A fitted model's guesses for possibly hypothetical materials:

Compound, Space group, System, Method, Remark, Result
Pd5Ir5CuCd4Zn, P-31m, -, ML-DFT-r2SCAN, -, plasma frequency 4.33 eV
Sc3PtSn3, C2/m, -, ML-DFT-r2SCAN, -, shear modulus 34.4 GPa
amorphous Sb85Y10Al5 oxynitride with 14% N, -, -, ML-DFT-HSE06, a learned potential made the glass, predicted gap with tail states 3.05 eV
TaInRhO6, Cm, -, ML-DFT-r2SCAN, without LO-TO splitting, highest zone-center phonon 792 cm-1
R-3m PtCoO2(0001) on P-4m2 InGaAs2(100) [zincblende (110)], -, -, ML-r²SCAN+rVV10, this method failed a lab check, work of separation 3.59 J/m²
Zn2PtNi2, C2/m, "Pt/Ni site exchange, charge: 0", ML-DFT-r2SCAN, -, energy to exchange two nearby atoms -0.02 eV
Bi2ZnZr, I4/mcm, (001) slab, ML-RPBE, -, adsorption energy of COOH by RPBE -0.40 eV
Pd2GeO6, C2/m, -, ML-r²SCAN+rVV10, -, electron effective mass 1.09 m_e
CoNSe, Fddd, -, ML-DFT-r2SCAN, -, static dielectric constant 10.0
Sc2VO4(PO4), I-4m2, "(100) surface, from the bulk band edges", ML-DFT-HSE06, -, ionization potential 8.96 eV
PdSiTeO6, P312, -, ML-r²SCANh, without LO-TO splitting, highest zone-center phonon 780 cm-1
graphite/Bi2Se3 monolayer, -, -, ML-r²SCAN+rVV10, -, unrelaxed work of separation 0.27 J/m²